# A fitted model's guesses for known or invented materials

ML-DFT-r2SCAN predicts that crystalline Hf3ZrC4 on amorphous HfSiO4 (remark: a learned potential made the glass; this method failed a lab check) has an effective work function (EWF) of 4.79 eV. ML-DFT-r2SCAN predicts that MgRu<sub>2</sub>Sb in Fm-3m has a ρ(300 K) of 4.47 μΩ-cm. ML-DFT-r2SCAN gives amorphous Ge<sub>37</sub>Te<sub>34</sub>Se<sub>29</sub> (at.%) (remark: a learned potential made the glass) a static dielectric constant of 17.9. an ML model of a learned potential gives amorphous Si58Y23Sc19 oxynitride with 21% N a density of 3.44 g/cm³. ML-r²SCAN+rVV10 gives ordered YHf<sub>1.5</sub>Ti<sub>1.5</sub>N<sub>5</sub> in P-1 an estimated E<sub>gap</sub> of 0.91 eV. ML-r²SCAN+rVV10 with HSE06 band edges predicts that rhombohedral BaTiO<sub>3</sub> (11-20)/orthorhombic GaO<sub>2</sub>H (100) has a valence-band offset (BaTiO<sub>3</sub> minus GaO<sub>2</sub>H) of 0.40 eV. ML-r²SCAN+rVV10 predicts that the (111) surface of SSeMg2 in P21 has a specific surface energy of 0.65 J m-2. ML-r²SCAN+U predicts that ScWO<sub>4</sub> in C2 (remark: without LO-TO splitting) has a maximum zone-center phonon frequency (no LO-TO splitting) of 823 cm⁻¹. ML-DFT-HSE06 gives H on the O site in ordered Mg<sub>0.5</sub>Zn<sub>0.5</sub>O in R-3m (remark: further charges may be stable) a (+/0) level relative to the valence band maximum of 4.17 eV. ML-DFT-HSE06 gives ordered Rb<sub>1.5</sub>K<sub>0.5</sub>BrS<sub>4</sub> in P-3m1 an estimated E<sub>gap</sub> of 2.84 eV. ML-DFT-r2SCAN gives Al<sub>2</sub>NiTe<sub>2</sub>S<sub>2</sub> in P4<sub>1</sub>22 (remark: without LO-TO splitting) a maximum zone-center phonon frequency (no LO-TO splitting) of 432 cm⁻¹. ML-DFT-HSE06 predicts that ReIn7Nb8F48 in R-3 has an estimated E<sub>gap</sub> of 2.04 eV. ML-DFT-HSE06 predicts that a vacancy on the As sublattice in Sr<sub>2</sub>GeAs<sub>2</sub> in P2<sub>1</sub>/c (remark: further charges may be stable) has a (+/0) level relative to the valence band maximum of 0.68 eV. ML-r²SCAN+rVV10 predicts that Sc<sub>2</sub>Nb<sub>2</sub>Pt in I4/mmm has a compression modulus of 128 GPa. ML-r²SCAN+rVV10 with HSE06 band edges gives cubic CeO<sub>2</sub> (110)/cubic SrTiO<sub>3</sub> (100) a valence-band offset (CeO<sub>2</sub> minus SrTiO<sub>3</sub>) of -0.35 eV. ML-HSE06+SOC gives Al0.125Ga0.875As/In0.5Ga0.5As0.875P0.125 on InP(110) (remark: this method failed a lab check) a valence-band offset (Al<sub>0.125</sub>Ga<sub>0.875</sub>As minus In<sub>0.5</sub>Ga<sub>0.5</sub>As<sub>0.875</sub>P<sub>0.125</sub>) of 0.10 eV. ML-r²SCAN+rVV10 gives SbSe<sub>2</sub>S in P2<sub>1</sub> (temperature: 300) a mean κ<sub>lat</sub> at 300 K with no phonon–isotope scattering (r2SCAN phonon BTE) of 0.78 W/mK. ML-PBE0 predicts that RbGdZnF<sub>6</sub> in Pnma has a static dielectric constant of 8.8. ML-r²SCAN+rVV10 predicts that SrCa2SbP in P4mm has an average electron effective mass of 0.47 m_e. ML-DFT-r2SCAN gives Y4Sc3Si5 in Im-3m a compression modulus of 79 GPa. ML-r²SCAN+rVV10 predicts that amorphous (La<sub>2</sub>O<sub>3</sub>)<sub>0.73</sub>(Ta<sub>2</sub>O<sub>5</sub>)<sub>0.27</sub> (remark: a learned potential made the glass) has a Young's modulus of elasticity of 84 GPa. ML-r²SCAN+rVV10 with HSE06 band edges predicts that a fcc Ag (111) contact on spinel MgSc<sub>2</sub>S<sub>4</sub> (110) (remark: this method failed a lab check) has an n-type SBH of 0.41 eV. ML-DFT-r2SCAN gives the interchange of one F atom and one Sn atom in Ca<sub>3</sub>SnF<sub>2</sub> in Pnma (charge: 0) an antisite pair formation energy (nearby sites) of 2.57 eV. ML-DFT-r2SCAN predicts that Eu3Sc3OsO8 in Cmcm has a ρ(300 K) of 69 μΩ-cm.